Estimated by a model fitted to DFT

ML-estimated HSE06 predicts that migration of interstitial sulfur in Sc2O3 (Ia-3) (bixbyite, charge +2) has a rate-limiting migration barrier of 1.66 eV.
ML-estimated DFT (r2SCAN) gives vanadium migration by the interstitial mechanism in ZnS (F-43m) (zinc-blende, charge +2) a migration barrier of 1.26 eV.
ML-predicted HSE06 predicts that Pt migration by the interstitial mechanism in YF3 (Pnma) (orthorhombic, charge +1) has a migration barrier of 1.51 eV.
ML-r2SCAN predicts that Ru_int(+2) in Si (Fd-3m) (diamond-cubic) has a migration barrier of 1.27 eV.
estimated r2SCAN predicts that La hopping via vacancies in SiC (P63mc) (4H, on Si's site, paired with a vacancy of Si, charge +1) has a rate-limiting migration barrier of 5.63 eV.
estimated HSE06 predicts that the +2 state of Co_int in orthorhombic Si2N2O has a hopping barrier for long-range diffusion of 0.47 eV.
ML-estimated r2SCAN gives the +1 state of interstitially diffusing Br in ZrSiO4 (zircon-type) a migration barrier of 0.31 eV.
surrogate HSE06 gives vacancy-assisted F on N sites (with V_N) carrying total charge +1 in GaN (P63mc) (wurtzite) a migration barrier of 3.96 eV.
estimated r2SCAN gives interstitial Zr atoms, q = +2 in YOF (rhombohedral) an activation energy for migration of 1.8 eV.
ML-HSE06 predicts that vacancy-mediated N_O (V_O partner) with charge +3 in ZrO2 (monoclinic) has a hopping barrier for long-range diffusion of 1.87 eV.
ML-predicted HSE06 gives Ba(Ga) diffusing via V(Ga) carrying total charge -4 in GaSb (zinc-blende) a migration barrier of 2.37 eV.
ML-estimated r2SCAN gives Ga on Si moving with a neighbouring V_Si in NiSi2 (Fm-3m) (fluorite-type) an activation energy for migration of 1.92 eV.
ML-r2SCAN predicts that interstitial Y, q = +3 in SiGe (ordered zinc-blende) has a hopping barrier for long-range diffusion of 1.72 eV.
surrogate r2SCAN gives Ga migration by the interstitial mechanism in La2O3 (P-3m1) (hexagonal, charge -1) an activation energy for migration of 0.8 eV.
estimated r2SCAN predicts that Ca_Ti bound to a nearest-neighbour Ti vacancy carrying total charge -6 in anatase TiO2 has an energy barrier for diffusion (excluding formation) of 2.16 eV.
ML-r2SCAN gives Ge on interstitial sites in the +4 charge state in rhombohedral LiTaO3 a rate-limiting migration barrier of 2.6 eV.
estimated r2SCAN predicts that diffusing F interstitials in Ta (bcc) has a migration energy of 0.76 eV.
ML-estimated HSE06 gives B atom at an interstitial site, q = +1 in AlN (wurtzite) a migration enthalpy of 1.35 eV.
estimated r2SCAN predicts that W on the Ga site paired with a Ga vacancy, q = 0 in β-Ga2O3 has a kinetic barrier to long-range diffusion of 3.08 eV.
ML-predicted r2SCAN gives Si on interstitial sites [-2] in Ge (diamond-cubic) a migration barrier of 0.75 eV.
ML-r2SCAN gives Pd migration by the interstitial mechanism in Si3N4 (P63/m) (β-phase, charge +1) an energy barrier for diffusion (excluding formation) of 0.18 eV.
ML-r2SCAN gives the S interstitial, q = 0 in litharge-type SnO a migration barrier of 0.83 eV.
ML-predicted HSE06 gives Cr migration by the interstitial mechanism in HfZrO4 (Pc) (ordered ferroelectric, charge +3) a migration energy of 2.71 eV.
ML-estimated r2SCAN predicts that the -1 state of P in interstitial configuration in Y2O3 (Ia-3) (bixbyite) has a migration barrier of 1.39 eV.